Estimates, from a fitted model

ML-estimated energy gap [eV]
YGa6H2Cl3 [Pc] = 2.5
Sr8.007Ge2.043Bi7.929Sb0.02Se24 = 0.70
Y1.5Pr0.5Ru2O7 = 0.50
Hf5Pr2Ti3O19 = 3.5
Re0.99Ge0.01SeTe = 0.78
BAgTe2 = 2.1
NdSr2Yb3Se8 = 1.7
Cr0.05Yb0.95NbO4 = 4.7
GdYb3(AlO3)4 = 4.1
Li0.3Rb0.7IO3 = 4.2
CdO0.78F0.22 = 2.8
Cs3Sb0.71Bi1.29Cl9 = 2.8
Cu3La4O12Se [Im-3] = 1.9
K0.02Cs1.98NaErF6 [Fm-3m] = 9.9
PrMgTiSbS3 = 0.8
K3Sm3Zr2S10 = 2.2
Ga3S2Se [C2/m] = 2.4
YbV0.8In0.2O4 [I41/amd] = 3.7
GaBiS4Ag2 = 1.6
Dy4Se3S4 = 1.6
LaY6.93Ho0.07O12 = 5.7
Tm2Te3 = 1.1
Sn2SbS0.86Se1.14I3 = 1.5
Sr2Mo3O8 = 0.9
RbSnEuSe3 = 1.5
Hf0.25Ti0.75S2 [P-3m1] = 0.79
MgCu2(TiS3)2 = 0.65
Tl4As2Se11 = 1.3
AgGa0.95Al0.05Se2 = 1.8
Rb2Pd0.6Pt0.4C2 = 2.3
Li2VAgS4 = 1.7
CdCs2Se8Si3 = 2.8